Estimates for ideal, clean interfaces

Q: What does ML-predicted r²SCAN+rVV10 give for I-42d AgInTe2(110) on Pm-3m K3AuO(110)?
A: The work of separation is 0.6 J/m^2.

Task: estimate the ML-predicted r²SCAN+rVV10 result for hexagonal dihafnium sulfide (0001) grown on cubic Ir3Ge7(110).
Answer: work of separation 3.7 J/m^2

Q: What does ML-predicted r²SCAN+rVV10 give for cubic SrMg(100) grown on cubic zinc telluride (100) (remark: this method failed a lab check: work of separation)?
A: The work of separation is 1.5 J/m^2.

Q: What does ML-predicted r²SCAN+rVV10 give for tetragonal InGaAs2(100) [zincblende (110)] grown on rhombohedral boron(10-11)?
A: The work of separation is 1.78 J/m^2.

Q: What does ML-predicted r²SCAN+rVV10 give for tetragonal ditantalum boride (101) grown on trigonal silicon nitride (10-10) (remark: this method failed a lab check: work of separation)?
A: The work of separation is 3.94 J/m^2.

Q: What does ML-predicted r²SCAN+rVV10 give for monoclinic tantalum trisulfide (10-2) grown on tetragonal diplatinum silicide (112)?
A: The work of separation is 0.74 J/m^2.

Q: What does ML-predicted r²SCAN+rVV10 give for cubic palladium(110) grown on rhombohedral RbDyO2(10-14) (remark: this method failed a lab check: work of separation)?
A: The work of separation is 1.42 J/m^2.

Q: What does ML-predicted r²SCAN+rVV10 give for hexagonal chromium disilicide (10-10) grown on cubic cadmium selenide (110)?
A: The work of separation is 1.59 J/m^2.

Task: estimate the ML-predicted r²SCAN+rVV10 result for tetragonal molybdenum dioxide (100) grown on tungsten(110) (Im-3m).
Answer: work of separation 3.06 J/m^2

Q: What does ML-predicted r²SCAN+rVV10 give for hexagonal PtSb(10-10) grown on cubic ThRh3(100)?
A: The work of separation is 3.15 J/m^2.

Q: What does ML-predicted r²SCAN+rVV10 give for cubic YPt2(110) grown on monoclinic yttrium tantalate (001) (remark: this method failed a lab check: work of separation)?
A: The work of separation is 1.49 J/m^2.

Task: estimate the ML-predicted r²SCAN+rVV10 result for cubic palladium(110) grown on cubic YbPd(111).
Answer: work of separation 3.29 J/m^2